Learned estimates of DFT results for real and hypothetical materials:

With ML-r2SCAN with HSE06 band edges, we obtain for interstitial H in MgCd7O8 (P3m1) (remark: further charges may be stable) a transition level above valence band (+1/0) of 1.42 eV.
Calculations on LaCuF5 (C2/c) with ML-DFT-r2SCAN (remark: without LO-TO splitting) yield a highest zone-center phonon of 545 cm⁻¹.